Estimates from a network trained on simulations (not first-principles results):

According to ML-r2SCAN with hybrid band edges, an amorphous Ho<sub>0.5</sub>P<sub>0.5</sub>Se<sub>1.45</sub>N<sub>0.36</sub>/GaN gate stack (remark: a learned potential made the glass; this method failed a lab check; 4f levels left out) has a conduction band step from GaN to Ho<sub>0.5</sub>P<sub>0.5</sub>Se<sub>1.45</sub>N<sub>0.36</sub> of 1.33 eV.
At the ML-r2SCAN with hybrid band edges level, an amorphous Si<sub>0.7</sub>P<sub>0.3</sub>O<sub>2.15</sub>/Ga<sub>2</sub>AsP gate stack (remark: a learned potential made the glass; this method failed a lab check) shows a conduction band step from Ga<sub>2</sub>AsP to Si<sub>0.7</sub>P<sub>0.3</sub>O<sub>2.15</sub> of 3.52 eV.